Predictions of a model fitted to DFT for real and hypothetical materials (not first-principles results):

CuAu4Be [No. 123] by ML-DFT-r2SCAN → plasma frequency 8.03 eV
Y3V8Sn [No. 156] by ML-DFT-r2SCAN → plasma frequency 1.63 eV